## amorphous Al47Si44Hf9 oxide
ML-r²SCAN with HSE06's shift results
remark: a learned potential made the glass; this method failed a lab check
estimated Tauc-plot optical bandgap: 6.24 eV

## amorphous Hf0.62Ta0.29Mg0.09O0.842N0.809
ML-r²SCAN with HSE06's shift results
remark: a learned potential made the glass; this method failed a lab check
estimated Tauc-plot optical bandgap: 3.21 eV

## amorphous B84Nb16 oxide
ML-r²SCAN with HSE06's shift results
remark: a learned potential made the glass; this method failed a lab check
estimated Tauc-plot optical bandgap: 4.88 eV

## amorphous Sb9Se38Te53
ML-r²SCAN with HSE06's shift results
remark: a learned potential made the glass; this method failed a lab check
estimated Tauc-plot optical bandgap: 0.63 eV

## amorphous Hf0.56Ta0.44O0.931N0.859
ML-r²SCAN with HSE06's shift results
remark: a learned potential made the glass; this method failed a lab check
estimated Tauc-plot optical bandgap: 3.18 eV

## amorphous 79La2O3-12Ta2O5-9Al2O3 (mol%)
ML-r²SCAN with HSE06's shift results
remark: a learned potential made the glass; this method failed a lab check
estimated Tauc-plot optical bandgap: 5.06 eV

## amorphous As43Ge7Se50
ML-r²SCAN with HSE06's shift results
remark: a learned potential made the glass; this method failed a lab check
estimated Tauc-plot optical bandgap: 1.47 eV

## amorphous 91ZrO2-5GeO2-4HfO2 (mol%)
ML-r²SCAN with HSE06's shift results
remark: a learned potential made the glass; this method failed a lab check
estimated Tauc-plot optical bandgap: 5.08 eV